A fitted model's guesses for known or invented materials (not first-principles results):

formula; symmetry; system; method; work function Φ [eV]
(100)-oriented Rh3Cr2 surface; I4/mmm, no. 139; -; ML-DFT (r2SCAN); 4.21
La2Pd3Al5; Ibam; (010) surface; ML-DFT (r2SCAN); 3.75